Properties predicted by machine learning for materials that may not exist (not first-principles results):

Task: estimate the ML-HSE06 result for Tl<sub>2</sub>PdF<sub>6</sub> (I4/mmm).
Answer: estimated band-gap energy 2.78 eV

Task: estimate the ML-HSE06 result for EuNpO<sub>4</sub> (R-3m).
Answer: estimated band-gap energy 2.17 eV

Q: What does ML-HSE06 give for Ba3Ni2Ge4 (C2/m)?
A: The estimated band-gap energy is 0.00 eV.

Q: What does ML-HSE06 give for Li2LuCd4InS8 (P-1)?
A: The estimated band-gap energy is 2.78 eV.

Q: What does ML-HSE06 give for K<sub>2</sub>BeSi<sub>2</sub>O<sub>6</sub> (Fdd2)?
A: The estimated band-gap energy is 6.62 eV.

Task: estimate the ML-HSE06 result for AgCu<sub>2</sub>VO<sub>4</sub> (C2/c).
Answer: estimated band-gap energy 2.19 eV

Task: estimate the ML-DD-r2SCANH with spin-orbit coupling result for PbHf12Cd3Te16 (I-43m).
Answer: estimated band-gap energy 0.66 eV

Task: estimate the ML-HSE06 result for Pu(ClO<sub>3</sub>)<sub>4</sub> (P4<sub>2</sub>/n).
Answer: estimated band-gap energy 2.81 eV

Task: estimate the ML-HSE06 result for Cd<sub>6</sub>O<sub>7</sub>F<sub>5</sub> (P1).
Answer: estimated band-gap energy 1.89 eV

Task: estimate the ML-HSE06 result for InGaO2 (I4mm).
Answer: estimated band-gap energy 0.60 eV

Task: estimate the ML-HSE06 result for SiOSe (C222<sub>1</sub>).
Answer: estimated band-gap energy 3.91 eV

Task: estimate the ML-HSE06 result for CaPb<sub>2</sub>UO<sub>6</sub> (P2<sub>1</sub>/c).
Answer: estimated band-gap energy 3.17 eV

Task: estimate the ML-HSE06 result for Cs2Cu2ThTe4 (C2/m).
Answer: estimated band-gap energy 1.06 eV

Q: What does ML-HSE06 give for CaC(BO<sub>3</sub>)<sub>2</sub> (C2/c)?
A: The estimated band-gap energy is 7.39 eV.

Q: What does ML-HSE06 give for Sc<sub>3</sub>In<sub>6</sub>BiSe<sub>15</sub> (P-1)?
A: The estimated band-gap energy is 1.65 eV.

Task: estimate the ML-HSE06 result for C<sub>3</sub>H<sub>5</sub>N<sub>9</sub>O<sub>4</sub> (P2<sub>1</sub>/m).
Answer: estimated band-gap energy 3.62 eV